Rough figures, taken from calculations and perturbed at random

At the approximate HSE06 level, the tantalum–nitrogen complex (Ta_{Hf}–N_{O}) in HfO2 (hafnia) in Pca21 (remark: the host may rearrange around N_O–Ta_Hf(+6); N_O–Ta_Hf(+6) may not be converged) shows a transition level above valence band (+6/+4) of 0.88 eV.